Machine-learning estimates, not calculations

Compound; Space group; System; Theory; Remark; Result
quartz (silicon dioxide); P3221, no. 154; O–C defect pair (O(i)–C(O)); ML-estimated HSE; shallow levels aren't counted; transition level above valence band (+1/0) 2.73 eV
beta-Si3N4; P63/m; C on Si's site next to Te on N's site; ML-HSE; shallow levels aren't counted; transition level above valence band (0/-1) 3.36 eV